Machine-learning estimates, not calculations

| Compound | Method | Remark | Interfacial work of separation [J/m^2] |
|---|---|---|---|
| CuTe(001)/Li₃Sb(111) interface | ML-estimated r2SCAN+rVV10 | this method failed a lab check: work of separation | 0.6 |